KₓNa₁₋ₓTaO₃ (x = 0.5)/KNbₓSb₁₋ₓO₃ (x = 0.25) heterojunction, (001) orientation, at the in-plane lattice constant of GdScO₃
functional: an ML model of a dielectric-dependent hybrid with spin–orbit coupling
remark: this method failed a lab check
electron barrier from the first layer into the second: -1.03 eV